| Crystal | Space group | Method | Isotopically pure average lattice thermal conductivity at room temperature (r2SCAN, BTE) [W/mK] |
|---|---|---|---|
| RbInBi₃S₇ | C2/c | ML-r2SCAN+rVV10 | 0.71 |